According to ML-r2SCAN+rVV10 with HSE06 band edges, monoclinic Zn3Mo2O9(001) on hexagonal WSe2(0001) has a VBO (Zn3Mo2O9 relative to WSe2) of -2.1 eV.

At the ML-r2SCAN+rVV10 with HSE06 band edges level, tetragonal Ba2SnO4(001) on tetragonal KAlF4(001) shows a VBO (Ba2SnO4 relative to KAlF4) of 3.7 eV.

According to ML-r2SCAN+rVV10 with HSE06 band edges, cubic CaTe(100) on rhombohedral Al2O3(01-12) has a VBO (CaTe relative to Al2O3) of 3.8 eV.

According to ML-r2SCAN+rVV10 with HSE06 band edges, cubic SrCl2(111) on monoclinic ScTaO4(010) has a VBO (SrCl2 relative to ScTaO4) of 0.3 eV.